A fitted model's guesses (not simulated directly).

[ML-r²SCAN+rVV10 with HSE06 band edges] AlInP₂(100) [zincblende (110)] on GeSe(001): valence band offset ΔEv (positive if lower in the substrate) = -0.52 eV
[ML-r²SCAN+rVV10 with HSE06 band edges] R3m InSe(0001) on R-3m BaGeF6(10-10): valence band offset ΔEv (positive if lower in the substrate) = 5.01 eV